Estimates, from a fitted model

# ML-estimated longitudinal sound velocity [km/s]
Al₃Y₂ZrSi₄ | 6.3
diniobium carbide | 6.9
LaHgHf | 3.20
Zn₀.₇₄Fe₀.₁₈Mg₀.₀₇₆₈Cu₀.₀₀₃₂Al₁.₉₉O₄ | 8.8
AgCu₀.₂Hg₁.₈PO₄ | 3.40
NiTi₂C [#194] | 7.1
Pt₀.₉₄Pd₀.₀₆ | 4.07
IrAgS₂ [#160] | 4.02
SmTlSnSe4 | 2.87
Co₄B₃ | 7.4
LiEuFe₄As₄ | 4.16
Ti₂AlC₀.₄₄N₀.₅₆ | 8.8
Cu₂Ga₀.₀₆Ge₀.₉₄Se₃ | 3.58
GaCr₂Sb [#194] | 4.45
Pt₄Sb₁₀.₁₁Sn₁.₈₉Sr₀.₉₂ [#204] | 3.75
ZrIr0.9Co0.1Sb | 4.84